# Neural-network predictions

With ML-r2SCAN+rVV10 with HSE06 band edges, we obtain for Cmcm Nb2B3(010) on Cmcm InI(010) (remark: this method failed a lab check) an electron barrier of 0.40 eV. Calculations on the (001) surface of RbGdMo2O8 [P-1] (from the bulk band edges) with ML-r2SCAN meta-GGA yield an ionization potential of 5.79 eV. Calculations on Fe(110) on LiF(001) (rock salt structure) with ML-r2SCAN+rVV10 (remark: this method failed a lab check) yield a work of separation of 0.40 J/m². Calculations on melt-quenched amorphous Nb-Te-As (36 at.% Te and 6 at.% As, balance Nb) with ML-r2SCAN+rVV10 (remark: a learned potential made the glass) yield a Young's modulus of 67 GPa.